Surrogate-model predictions

## HfZrO4 in Pc, As on O's site next to B on Hf's site, an ordered alloy
ML-HSE06 results
binding energy (positive if they attract) (Fermi level at the host's own trapped hole's level): 3.36 eV

## Cu2O in Pn-3m, complex of S at a site normally held by O and an extra F atom between lattice sites at nearest-neighbour separation
estimated HSE06 results
binding energy for E_F pinned at the conduction band's bottom: 0.16 eV

## monoclinic HfO2, nearest-neighbour pair of C substituting for O and the Mo_Hf substitutional defect
ML-predicted HSE06 results
pair binding energy for a Fermi level at the conduction band's bottom: -0.42 eV

## hafnon, HfSiO4, Mg_Si-W_Hf complex
ML-estimated HSE06 results
pair binding energy (Mg_Si(0) + W_Hf(+2) → Mg_Si–W_Hf(+2)): 0.66 eV

## rhombohedral LaAlO3, complex of a N atom occupying an O site and a Ta atom occupying a La site
ML-HSE06 results
binding energy, neutral complex from neutral partners: 3.25 eV

## 4H-SiC, Zn on the C sublattice directly beside the Ti-on-Si substitution
ML-HSE06 results
binding energy (positive if they attract) (between neutral defects): 0.98 eV

## crystalline InGaZnO4, with Ga and Zn ordered in rows, Sr on Ga's site next to Zr on In's site
ML-HSE06 results
binding energy (positive if they attract) (between neutral defects): 2.72 eV

## wurtzite GaN, extra H atom between lattice sites next to the Sr_Ga substitutional defect
ML-estimated HSE06 results
binding energy (positive if they attract) (between neutral defects): 4.02 eV

## zinc-blende GaSb, Be on Ga's site next to La on Ga's site
ML-HSE06 results
fixed-charge binding energy (q = -1): 0.19 eV

## diamond cubic Si, Li interstitial in the first coordination shell of Se on the Si sublattice
ML-HSE06 results
binding energy for Se_Si(0) + Li_i(+1) → Se_Si–Li_i(+1): 0.49 eV

## α-quartz GeO2 in P3121, one Si atom in place of a host Ge atom and the Y_Ge substitutional defect on neighbouring sites
ML-predicted HSE06 results
pair binding energy (Si_Ge(0) + Y_Ge(+1) → Si_Ge–Y_Ge(+1)): 0.48 eV

## theta-Al2O3, Y replacing an Al atom beside substitutional N on the O sublattice
ML-estimated HSE06 results
binding energy, neutral complex from neutral partners: -0.07 eV